In3GaN4 in Pmc21, #26, nitrogen vacancy (V_N) diffusion, ion charge: -3, path: the easiest
functional: ML-r²SCAN on a learned potential's paths
migration energy: 1.8 eV

Sr3SnN (010) surface in Cmmm, #65
functional: ML-RPBE
RPBE adsorption energy of CH3: 0.4 eV

Ir2MnSi in I4/mmm, #139
functional: ML-r2SCAN meta-GGA
formation energy per atom: -0.6 eV per atom

FeAl(InO3)2 in R-3, #148, at a temperature of 300 K
functional: ML-r²SCAN+U
lattice thermal conductivity κ_pure of isotopically pure material: 10 W m⁻¹ K⁻¹